Within ML-r2SCAN, La3N2Se (No. 38) is found to have a bulk modulus of 90 GPa.

Within ML-r2SCAN+rVV10, Cl8O3P2Sn (No. 2) is found to have a bulk modulus of 11 GPa.